Machine-learning estimates for known or invented materials (not first-principles results).

MgRhGa2 in P21/c, neutral Rh vacancy, Rh-rich / ML-DFT (r2SCAN) / defect formation enthalpy ΔHf: 2.42 eV
Ga0.875In0.125As/ZnTe0.0625Se0.9375 heterojunction, pseudomorphic on AlAs0.4375P0.5625(001) / ML-HSE06 + spin-orbit coupling (remark: this method failed a lab check) / ΔEc (ZnSe0.9375Te0.0625 relative to In0.125Ga0.875As): 0.19 eV
monoclinic C8H12I2O4 in P2_1/c, vacant iodine site (VI) / ML-r2SCAN+rVV10 with HSE06 band edges (remark: further charges may be stable) / (0/−) defect level above the top of the valence band: 3.69 eV
triclinic Al13Ge2(10-1) surface in P-1 / ML-DFT (r2SCAN) / γ_surf: 0.84 J/m2
Na2TaNbO6 in R3, Cr on Nb's site / ML-r2SCAN with HSE06 band edges (remark: further charges may be stable) / (+/0) defect level above the top of the valence band: 1.86 eV
cubic Sn4TiZr3O16 in I2_13 / ML-DFT (r2SCAN) / isotopically pure average lattice thermal conductivity at 300 K (r2SCAN, BTE): 4.8 W/(m·K)
triclinic SnCa3SrGe3O12 in P1 / ML-DFT (r2SCAN) / electron effective mass m*: 0.44 m_e
monoclinic HfRhAgF6 in C2 / ML-hybrid DFT (HSE06) / electronic dielectric constant: 2.56
tetragonal FeMoW2 in P4/mmm / ML-DFT (r2SCAN) / plasma energy ħω_p: 5.17 eV
hexagonal BiCoNd3S7 in P6_3 / ML-DFT (r2SCAN) / electron effective mass m*: 7.9 m_e
Rh(111) on LaAlO3(10−14) (rhombohedral perovskite structure) / ML-r2SCAN+rVV10 with HSE06 band edges / n-SBH: 2.04 eV
amorphous Si46Zr43Al6Ba5 oxide / ML-DFT (r2SCAN) (remark: a learned potential made the glass) / εs: 10.6
MgAl3PTe4 in P1 / ML-r2SCAN+rVV10 (remark: without LO-TO splitting) / highest-frequency Γ mode without LO–TO splitting: 414 cm^-1
triclinic Fe3Tl3La2O12 in P1, temperature: 300 / ML-DFT (r2SCAN) / isotopically pure average lattice thermal conductivity at 300 K (r2SCAN, BTE): 2.33 W/(m·K)
SrF2(110)/InAs(100) / ML-r2SCAN+rVV10 with HSE06 band edges / ΔEv (SrF2 relative to InAs): -5.55 eV
Mo(100)/monolayer MoSSe (Se side down) contact / ML-r2SCAN+rVV10 with HSE06 band edges (remark: this method failed a lab check) / n-SBH: 0.82 eV